Output of a DFT surrogate for materials that may not exist (not calculations):

## AgScSe2 (space group Fd-3m)
ML-r2SCAN and r2SCAN+rVV10 results
electronic permittivity: 9.9

## Cr3RuO6 (space group C2)
ML-HSE06 results
electronic permittivity: 6.61

## MnC2S2O6F6 (space group R-3)
ML-HSE06 results
electronic permittivity: 2.10

## Ba7Mg3Ti14Zn2O47 (space group P21/m)
ML-HSE06 results
electronic permittivity: 4.01